Approximate values from a learned model for materials that may not exist.

ML-r2SCAN+rVV10 run on C (P63/mmc), dilute Te solute finished: heat of solution from its element = 7.35 eV
ML-r2SCAN meta-GGA run on Zr3Rh–a-HfO2 interface (remark: a learned potential made the glass; this method failed a lab check) finished: effective work function = 3.49 eV
ML-r2SCAN meta-GGA run on crystalline Mo3VC4–a-HfO2 interface (remark: a learned potential made the glass; this method failed a lab check) finished: effective work function = 4.41 eV
ML-r2SCAN+rVV10 run on lanthanum silver antimonide (LaAg3Sb2) (No. 139), Ag_La–La_Ag double antisite, charge: 0 finished: energy to exchange two nearby atoms = 2.33 eV